Estimated by a model fitted to DFT

F-43m BN(110) on Pa-3 ZnSe2(110)
functional: surrogate r2SCAN+rVV10
work of interfacial separation: 0.5 J m-2

Pm-3m LuMg(110) on Fm-3m Pt(111)
functional: surrogate r2SCAN+rVV10
work of interfacial separation: 4.97 J m-2

orthorhombic YGe (001)/TaN (101̄0) (P6̄2m) stack
functional: surrogate r2SCAN+rVV10
work of interfacial separation: 3.77 J m-2

orthorhombic Pd₇Se₄ (110)/α-Pt₂Si (112) stack
functional: surrogate r2SCAN+rVV10
work of interfacial separation: 2.36 J m-2

La(001) on NaF(001) (rock salt structure)
functional: surrogate r2SCAN+rVV10
remark: this method failed a lab check: a work of adhesion's change between two substrates
work of separation (WoS): 0.36 J m-2

tetragonal Hf₂Ge (101)/tetragonal CaO₂ (001) stack
functional: surrogate r2SCAN+rVV10
remark: this method failed a lab check: work of separation
work of interfacial separation: 8.22 J m-2

Fm-3m Al(110) on R-3m NaTmS2(0001)
functional: surrogate r2SCAN+rVV10
remark: this method failed a lab check: work of separation
work of interfacial separation: 0.6 J m-2

tetragonal HfH₂ (101)/orthorhombic BaBr₂ (001) stack
functional: surrogate r2SCAN+rVV10
remark: this method failed a lab check: work of separation
work of interfacial separation: 0.43 J m-2

I4/mmm Gd2BiO2(101) on Fm-3m Ni(110)
functional: surrogate r2SCAN+rVV10
work of interfacial separation: 2.23 J m-2

P42/mnm Ti2N(110) on Fm-3m Pt(110)
functional: surrogate r2SCAN+rVV10
work of interfacial separation: 6.76 J m-2

tetragonal AlGaAs₂ (100) [zincblende (110)]/tetragonal Ba₂SnO₄ (001) stack
functional: surrogate r2SCAN+rVV10
work of interfacial separation: 0.73 J m-2

tetragonal Ba₂PbO₄ (110)/rhombohedral ZnSnF₆ (011̄2) stack
functional: surrogate r2SCAN+rVV10
work of interfacial separation: 0.98 J m-2